Estimates for ideal, clean interfaces

We ran estimated r2SCAN+rVV10 on Fm-3m Co(110) on P4132 Nb3Al2C(100) and found that its work of separation is 4 J/m². When I4/mmm Y2BiO2(101) on P42/nmc Nb4O5(100) is calculated with estimated r2SCAN+rVV10, the work of separation is 2.47 J/m². We ran estimated r2SCAN+rVV10 on Fm-3m PtSn2(110) on R-3m RbLaO2(10-14) (remark: this method failed a lab check: work of separation) and found that its work of separation is 0.68 J/m². We ran estimated r2SCAN+rVV10 on LaB₆ (111) (Pm3̄m)/TaNi₂ (110) (I4/mmm) and found that its work of separation is 2.99 J/m². We ran estimated r2SCAN+rVV10 on PdTe (0001) (P6₃/mmc)/HoHg (100) (Pm3̄m) and found that its work of separation is 3.15 J/m². When Na (110) (Im3̄m)/ZrMo₂ (100) (Fd3̄m) is calculated with estimated r2SCAN+rVV10, the work of separation is 1.35 J/m². When RhSi (111) (P2₁3)/YOF (011̄2) (R3̄m) is calculated with estimated r2SCAN+rVV10 (remark: this method failed a lab check: work of separation), the work of separation is 1.33 J/m². We ran estimated r2SCAN+rVV10 on Fd-3m NdPt2(110) on I4/mcm Mo5Si3(110) and found that its work of separation is 3.69 J/m². When BaBiO₃ (001) (C2/m)/ZrO₂ (101) (P4₂/nmc) is calculated with estimated r2SCAN+rVV10, the work of separation is 0.87 J/m². We ran estimated r2SCAN+rVV10 on TbHg (111) (Pm3̄m)/BeAl₂O₄ (100) (Pnma) (remark: this method failed a lab check: work of separation) and found that its work of separation is 2.57 J/m². We ran estimated r2SCAN+rVV10 on Pt₂Si (112) (I4/mmm)/MoO₂ (101) (P4₂/mnm) and found that its work of separation is 1.8 J/m². When W (100) (Im3̄m)/Sn (100) (I4₁/amd) is calculated with estimated r2SCAN+rVV10, the work of separation is 3.58 J/m². When Fe (110) deposited on Ti₅Si₃ (101̄0) (Mn5Si3 structure) is calculated with estimated r2SCAN+rVV10 (remark: this method has passed no lab check, and failed one on pairs that react), the work of separation is 4.52 J/m². When I4mm BaSrTi2O6(110) [perovskite (100)] on Pnma CaTiO3(010) is calculated with estimated r2SCAN+rVV10, the work of separation is 2.89 J/m². When Ni₂B (211) (I4/mcm)/VN (100) (Fm3̄m) is calculated with estimated r2SCAN+rVV10, the work of separation is 2.44 J/m². When TaSi₂ (101̄1) (P6₄22)/InSe (0001) (P6̄m2) is calculated with estimated r2SCAN+rVV10 (remark: this method failed a lab check: work of separation), the work of separation is 0.53 J/m². When NbAu₂ (112̄0) (P6/mmm)/YScO₃ (100) (Pnma) is calculated with estimated r2SCAN+rVV10 (remark: this method failed a lab check: work of separation), the work of separation is 1.72 J/m². When YbIn (111) (Pm3̄m)/InSb (100) (F4̄3m) is calculated with estimated r2SCAN+rVV10 (remark: this method failed a lab check: work of separation), the work of separation is 1.45 J/m². When Nb₅B₆ (010) (Cmmm)/TiAl₃ (101) (I4/mmm) is calculated with estimated r2SCAN+rVV10, the work of separation is 4.01 J/m². When Tl (0001) (P6₃/mmc)/Re (101̄0) (P6₃/mmc) is calculated with estimated r2SCAN+rVV10, the work of separation is 2.25 J/m². When Ru (0001) deposited on LaAlO₃ (112̄0) (rhombohedral perovskite structure) is calculated with estimated r2SCAN+rVV10 (remark: this method failed a lab check: a work of adhesion's change between two substrates), the work of separation is 1.46 J/m². We ran estimated r2SCAN+rVV10 on Ni₂In₃ (011̄1) (P3̄m1)/HgCdTe₂ (001) (P4̄m2) [zincblende (100)] (remark: this method failed a lab check: work of separation) and found that its work of separation is 0.93 J/m². When Cmc21 WP2(010) on Fm-3m NaF(100) is calculated with estimated r2SCAN+rVV10 (remark: this method failed a lab check: work of separation), the work of separation is 0.25 J/m². When P-3m1 CaMg2N2(0001) on P42/nmc HgI2(001) is calculated with estimated r2SCAN+rVV10, the work of separation is 0.47 J/m². We ran estimated r2SCAN+rVV10 on La (001) deposited on TiC (001) (rock salt structure) (remark: this method has passed no lab check, and failed one on pairs that react) and found that its work of separation is 2.17 J/m². We ran estimated r2SCAN+rVV10 on Pm-3m Cu3Au(111) on Fm-3m KCl(100) (remark: this method failed a lab check: work of separation) and found that its work of separation is 0.37 J/m². We ran estimated r2SCAN+rVV10 on GdInO₃ (101̄0) (P6₃cm)/LiF (100) (Fm3̄m) and found that its work of separation is 0.9 J/m². We ran estimated r2SCAN+rVV10 on P4132 Nb3Al2C(100) on Pm-3m CoAl(110) and found that its work of separation is 3.66 J/m². We ran estimated r2SCAN+rVV10 on Pmmn CuTe(001) on C2/m MnPS3(001) (remark: this method failed a lab check: work of separation) and found that its work of separation is 0.25 J/m². We ran estimated r2SCAN+rVV10 on Ag (110) (Fm3̄m)/YB₄ (110) (P4/mbm) and found that its work of separation is 2.55 J/m². When P63/mmc Ru(10-10) on Pnma Ni2Ge(001) is calculated with estimated r2SCAN+rVV10, the work of separation is 4.33 J/m². When In (110) (I4/mmm)/Nb₃S₄ (101̄0) (P6₃/m) is calculated with estimated r2SCAN+rVV10, the work of separation is 1.47 J/m².